Surrogate-model predictions

The B_Ga-K_i complex in beta-Ga2O3 in C2/m, monoclinic was studied in ML-estimated HSE06, where its binding energy (positive if they attract) (B_Ga(0) + K_i(+1) → B_Ga–K_i(+1)) equals 0.46 eV. The Zn_Al-Li_i complex in corundum (Al2O3) was studied in ML-predicted HSE06, where its binding energy (positive if they attract) (between neutral defects) equals 7.76 eV. The B_In-Be_i complex in InGaZnO4 in P2/m, monoclinic (atomically ordered alloy) was studied in ML-predicted HSE06, where its binding energy (positive if they attract) (B_In(0) + Be_i(+2) → B_In–Be_i(+2)) equals 1.17 eV. Within surrogate HSE06, the Be_Zn-Ge_Zn complex in wurtzite ZnO in P6_3mc, hexagonal is found to have a binding energy (positive if they attract) (Be_Zn(0) + Ge_Zn(+2) → Be_Zn–Ge_Zn(+2)) of 0.1 eV. B migration by the vacancy mechanism in HfO2 in P21/c (monoclinic, on Hf's site, paired with a vacancy of Hf, charge -5) was studied in ML-predicted r²SCAN, where its migration barrier equals 2.34 eV. Au migration by the interstitial mechanism in Ge in Fd-3m (diamond-cubic, charge -1) was studied in ML-predicted r²SCAN, where its migration barrier equals 0.55 eV. Within ML-HSE06, the Nb_Mo-Ta_Mo complex in 2H-MoS2 in P6_3/mmc, hexagonal is found to have a binding energy (positive if they attract) (Nb_Mo(-1) + Ta_Mo(-1) → Nb_Mo–Ta_Mo(-2)) of -0.58 eV. The C_O-Mn_i complex in monoclinic ZrO2 was studied in ML-predicted HSE06, where its binding energy (positive if they attract) (C_O(-2) + Mn_i(-1) → C_O–Mn_i(-3)) equals 0.04 eV. Within estimated HSE06, the Sc_Si-V_Hf complex in zircon-type HfSiO4 is found to have a binding energy (positive if they attract) (Sc_Si(-1) + v_Hf(-1) → Sc_Si–v_Hf(-2)) of 1.06 eV. Within ML-HSE06, Lu_i diffusion in SnO2 in P4_2/mnm, tetragonal (rutile, q = +3) is found to have a migration barrier of 1.6 eV. P on O's site next to Ta on Hf's site in HfZrO4 in Pc (an ordered alloy) was studied in ML-estimated HSE06, where its binding energy (positive if they attract) (P_O(+5) + Ta_Hf(+1) → P_O–Ta_Hf(+6)) equals -0.37 eV. F on O's site next to P on In's site in bixbyite In2O3 in Ia-3 was studied in surrogate HSE06, where its binding energy (positive if they attract) (F_O(+1) + P_In(0) → F_O–P_In(+1)) equals 0.63 eV. A chromium-for-carbon substitution next to a vanadium-for-silicon substitution in 4H-SiC in P6_3mc, hexagonal was studied in ML-estimated HSE06 (remark: shallow levels aren't counted), where its transition level above valence band (+1/0) equals 1.81 eV. The As_Cu-H_i complex in cuprite (Cu2O) was studied in ML-HSE06, where its binding energy (positive if they attract) (Fermi level at mid-gap) equals 1.12 eV. Pt_i diffusion in GeO2 in P4_2/mnm, tetragonal (rutile, q = +2) was studied in surrogate r²SCAN, where its migration barrier equals 1.27 eV. F migration by the vacancy mechanism in BeO in P63mc (wurtzite, on O's site, paired with a vacancy of O, charge +1) was studied in ML-predicted r²SCAN, where its migration barrier equals 4.85 eV. Within ML-estimated HSE06, the Cl_S-Si_Zn complex in cubic ZnS is found to have a binding energy (positive if they attract) (Cl_S(+1) + Si_Zn(0) → Cl_S–Si_Zn(+1)) of 0.66 eV. The Be_Ga-Zn_Ga complex in CuAu-type InGaAs2 (atomically ordered alloy) was studied in estimated HSE06, where its binding energy (positive if they attract) (between neutral defects) equals -0.29 eV. Within ML-estimated HSE06, the Ag_Si-Bi_Si complex in diamond cubic Si is found to have a binding energy (positive if they attract) (Ag_Si(-1) + Bi_Si(0) → Ag_Si–Bi_Si(-1)) of 1.21 eV. Within ML-predicted HSE06, Li on Zr's site next to Ta on Zr's site in ZrSiO4 in I41/amd (remark: shallow levels aren't counted) is found to have a transition level below conduction band (+2/+1) of 6.33 eV. The Te_N-Cu_i complex in wurtzite GaN in P6_3mc, hexagonal was studied in ML-HSE06 (remark: shallow levels aren't counted), where its transition level above valence band (+3/+2) equals 0.06 eV. Within ML-estimated HSE06, the Mg_Si-Cr_i complex in α-quartz SiO2 in P3_221, trigonal (remark: shallow levels aren't counted) is found to have a transition level above valence band (0/-1) of 3.75 eV. Within ML-estimated HSE06, the B_Si-C_Ge complex in zinc-blende SiGe in F-43m, cubic (atomically ordered alloy) is found to have a binding energy (positive if they attract) (Fermi level at the conduction band's bottom) of -0.48 eV. Ta_i diffusion in Si3N4 in P6_3/m, hexagonal (β-phase, q = +3) was studied in ML-predicted r²SCAN, where its migration barrier equals 0.99 eV.